# Neural-network predictions for materials that may not exist (not first-principles results)

With ML-r2SCAN meta-GGA, we obtain for triclinic NaCd6TlGe8As16 (P1) a bulk modulus of 56 GPa.

With ML-r2SCAN meta-GGA, we obtain for InPt7Si2 (I4/mmm) a bulk modulus of 220 GPa.

Calculations on monoclinic Ba5Ga2Pd2Au4 (P2/m) with ML-r2SCAN+rVV10 yield a bulk modulus of 42.4 GPa.

With ML-r2SCAN meta-GGA, we obtain for rhombohedral GeIrO3 (R-3) a bulk modulus of 135 GPa.